(010)-oriented Cs₄SbF₃ surface in P2₁, No. 4
functional: ML-r2SCAN+rVV10
surface energy: 0.2 J/m2